Surrogate-model predictions

| compound | system | theory | result |
|---|---|---|---|
| CuAu-type InGaAs2 | complex of N occupying one As site and Zn at a site normally held by Ga at nearest-neighbour separation, an ordered alloy | estimated HSE06 | binding energy (positive if they attract) (N_As(0) + Zn_Ga(-1) → N_As–Zn_Ga(-1)) 0.21 eV |
| wurtzite GaN | Ba_Ga-P_N complex | ML-predicted HSE06 | neutral-state association energy 0.2 eV |
| w-AlN | 1NN complex of a single As atom replacing N with Ge substituting for Al | ML-estimated HSE06 | binding energy (positive if they attract) (Fermi level at the valence band's top) -1.22 eV |
| ZB GaAs | substitutional oxygen on the arsenic sublattice paired with an extra, interstitial potassium atom | surrogate HSE06 | binding energy of the pair in charge state +2 -0.03 eV |